Estimates, from a fitted model

Columns: ML-estimated volume per atom [Å³]; ML-estimated thermal conductivity κ [W/m·K]; ML-estimated highest optical phonon frequency [cm⁻¹]; ML-estimated Debye temperature θ_D [kelvins]; ML-estimated bulk modulus [GPa]
In0.95Al0.05As0.41Sb0.59 = 31.2 3.9 280 220 54
HfSiNi = 14.60 7.5 400 440 182
TaBTl = 15.58 21 710 260 138
Eu2W3S12 = 23.1 2.0 490 200 36.3
Ir2Si3S3 = 16.55 23 520 390 160
Sr3P2(SeO4)4 = 14.46 1.5 1100 330 48.9
SrSeF = 21.4 1.8 370 270 49.7
CSeO (Pmmn) = 23.2 4.4 2000 150 6.0
H4C6BrFO (P21/c) = 12.12 2.0 3300 220 9.8
H4In2SeON = 14.80 1.7 2400 210 23.2
MgRuS2Br = 19.86 2.8 460 240 40.7
Sn0.7636Si0.0664V0.155S2 = 23.6 1.6 470 230 27.7
KZr2ZnI11 = 40.4 0.45 230 110 10.9
CsYbF4 = 18.19 1.7 460 240 41.8
Li1.9Na0.1CuO2 = 9.80 4.1 720 490 82
IH2 = 23.0 2.8 2400 120 6.2
V2Cu3Ge = 12.92 3.4 300 400 158
Gd3TeCl3O6 = 16.58 1.6 720 310 91
K4Ge2Pd7 = 22.2 25 260 200 49.0
NaLiSi4FeO10 (P-1) = 12.16 2.2 1100 500 70
AgEuO2 = 17.23 4.2 560 250 94
NaEu2FeO6 = 12.16 3.0 670 380 116
SbRhSe = 19.59 7.4 260 330 128
PrCGe = 18.96 10 810 310 88